# Output of a DFT surrogate (not simulated directly)

With ML-r2SCAN with HSE06 band edges, we obtain for Al$_\text{Zr}$ in monoclinic Al$_4$ZrO$_8$ [No. 12] (remark: further charges may be stable) a transition level above valence band (0/-1) of 1.70 eV.
Calculations on Al32O47 [P2] with ML-DFT (r2SCAN) yield an estimated band gap of 4.10 eV.
With ML-r2SCAN+rVV10, we obtain for Zr7S12 [P-1] a bulk modulus of 56 GPa.
Calculations on triclinic Na$_2$ZnSiSe$_4$ [No. 2] with ML-r2SCAN and r2SCAN+rVV10 yield a static dielectric constant of 10.2.
Calculations on amorphous hafnium boron silicon oxynitride (B/(Hf+B+Si) = 0.25, Si/(Hf+B+Si) = 0.21, N/(N+O) = 0.31) with ML-r2SCAN+rVV10 (remark: a learned potential made the glass) yield a Young's modulus of 128 GPa.
With ML-r2SCAN+rVV10, we obtain for amorphous tantalum niobium oxynitride (Nb/(Ta+Nb) = 0.05, N/(N+O) = 0.29) (remark: a learned potential made the glass) a density of 8.26 g/cm³.
With ML-hybrid DFT (HSE06), we obtain for monoclinic Na$_2$Cd$_2$Si$_2$O$_7$ [No. 8] an estimated band gap of 4.03 eV.
With ML-r2SCAN+rVV10, we obtain for Ru(0001) on WB(110) (α-MoB structure) (remark: this method failed a lab check) a work of separation of 4.74 J/m².
With ML-HSE06 + spin-orbit coupling, we obtain for Al$_x$In$_{1-x}$N (x = 0.4375)/aluminum nitride on a (0001) ZnO substrate (remark: this method failed a lab check) a hole barrier from the first layer into the second of 0.62 eV.
Calculations on a dilute Co impurity in copper (Cu) with ML-DFT (r2SCAN) yield a heat of solution from its element of 0.53 eV.
With ML-DFT (r2SCAN), we obtain for monoclinic In$_4$C$_3$H$_{10}$SF$_{12}$ [No. 8] an electron effective mass of 0.63 electron masses.
With ML-DFT (r2SCAN), we obtain for monoclinic Na3PaAc2N6 [C2/m] a hole mass of 1.66 m_e.
Calculations on Cu(111) on LaInO3(100) (orthorhombic perovskite structure) with ML-r2SCAN+rVV10 with HSE06 band edges yield an electron barrier of 1.58 eV.
With ML-r2SCAN+rVV10, we obtain for a film of CuPd(110) on tungsten disilicide (101) (molybdenum disilicide structure) (remark: this method failed a lab check) a work of separation of 3.79 J/m².
With ML-DFT (r2SCAN), we obtain for the (001) surface of Y2WO5 [Pnma] an ionization energy of 3.83 eV.
Calculations on Al$_x$Y$_{1-x}$InO$_3$ (x = 0.5)/lead zirconate on a (001) Ba$_{0.5}$Pb$_{0.5}$TiO$_3$ substrate with an ML model of a dielectric-dependent hybrid + spin-orbit coupling (remark: this method failed a lab check) yield an electron barrier from the first layer into the second of -0.67 eV.